Estimated by a model fitted to DFT

When the Mn-on-Al substitution in the first coordination shell of Zr occupying one Al site in wurtzite AlN is calculated with ML-predicted HSE06, the charge-neutral pair binding energy is 3.06 eV.

We ran ML-predicted HSE06 on magnesium in place of one silicon atom next to a beryllium atom at an interstitial site in α-quartz SiO2 [P3221] and found that its binding energy for E_F pinned at the valence band's top is 0.92 eV.

We ran estimated HSE06 on interstitial Fe next to interstitial Li in theta-Al2O3 [C2/m] and found that its reaction energy gain for Fe_i(0) + Li_i(+1) → Fe_i–Li_i(+1) is 0.34 eV.

When Ge substituting for B as a nearest neighbour of Ge on the B sublattice in c-BAs is calculated with ML-HSE06, the complex binding energy, Ge_B(+1) + Ge_B(+1) → Ge_B–Ge_B(+2) is -0.52 eV.

We ran ML-estimated HSE06 on the Mn_Zn-Na_i pair in InGaZnO4 [P2/m] (an ordered alloy) and found that its binding energy of the complex formed via Mn_Zn(0) + Na_i(+1) → Mn_Zn–Na_i(+1) is 0.05 eV.

We ran ML-predicted HSE06 on Sr on Mg's site next to a vacancy of Mg in rock-salt MgO and found that its binding energy of the -2 complex is 0.45 eV.

We ran estimated HSE06 on a single N interstitial next to one Li atom in an interstitial position in monoclinic HfO2 and found that its binding energy of the pair in charge state +3 is -0.17 eV.

We ran ML-predicted HSE06 on a single Mn interstitial as a nearest neighbour of C on the O sublattice in rutile SnO2 and found that its binding energy associated with C_O(+2) + Mn_i(+1) → C_O–Mn_i(+3) is 0.58 eV.